Formula	Symmetry	Functional	ion-clamped dielectric constant (r²SCAN)
InSc3Se6	C222	ML-r2SCAN meta-GGA	8.6